Estimated by a model fitted to DFT

Q: What does estimated r2SCAN+rVV10 give for P4/mmm CoPt (001) covered by Ccce AuSn4 (010)?
A: The work of separation is 3.06 J/m^2.

Task: estimate the estimated r2SCAN+rVV10 result for Ama2 Sr2SnS4 (100) covered by F-43m NiMnSb (110) (remark: this method failed a lab check: work of separation).
Answer: work of separation 0.98 J/m^2

Q: What does estimated r2SCAN+rVV10 give for P63/mmc RhTe(10-11) on Fm-3m NaCl(100) (remark: this method failed a lab check: work of separation)?
A: The work of separation is 0.33 J/m^2.

Task: estimate the estimated r2SCAN+rVV10 result for Cmcm NaAlF4 (010) covered by Pn-3m Cu2O (111).
Answer: work of separation 0.42 J/m^2

Task: estimate the estimated r2SCAN+rVV10 result for Co (0001) on a Mo2C (110) substrate (remark: this method has passed no lab check, and failed one on pairs that react).
Answer: work of separation 3.9 J/m^2

Q: What does estimated r2SCAN+rVV10 give for R-3m RbHoO2 (10-14) covered by Fd-3m LaNi2 (110) (remark: this method failed a lab check: work of separation)?
A: The work of separation is 1.29 J/m^2.

Q: What does estimated r2SCAN+rVV10 give for Pb(111) on PdSi(011) (MnP structure) (remark: this method has passed no lab check, and failed one on pairs that react)?
A: The work of separation is 1.39 J/m^2.

Q: What does estimated r2SCAN+rVV10 give for Fe (110) on a LiF (001) substrate (remark: this method failed a lab check: a work of adhesion's change between two substrates)?
A: The work of separation is 0.41 J/m^2.